Estimates, from a fitted model

ML-estimated lattice constant a [Angstrom]
TbGaAu2 (#225) 6.7
Eu4P2O (#139) 4.75
Tm2Si2Mg (#127) 7.2
Ca2SiBr1.96I0.04O3 (#79) 9.0
Fe3Eu12Li11O28 (#127) 6.3
AlSiMnCu (F-43m) 6.05
Mg2Na3SbO6 (#151) 4.55
WTaKS6 (#227) 9.7